Estimated by a model fitted to DFT

Crystal, Theory, Remark, Interfacial work of separation [J/m2]
Ir₃Si(001)/LaMg₃(100), ML-estimated r²SCAN+rVV10, -, 3.85
Hf₃AlN(001)/Ag₅SbS₄(110), ML-estimated r²SCAN+rVV10, this method failed a lab check: work of separation, 2.45
P-6m2 NbN(10-10) on P-4m2 Si3Ge(210) [diamond structure (310)], ML-estimated r²SCAN+rVV10, this method failed a lab check: work of separation, 1.5
Mg₂Ge(111)/PbI₂(0001), ML-estimated r²SCAN+rVV10, -, 0.33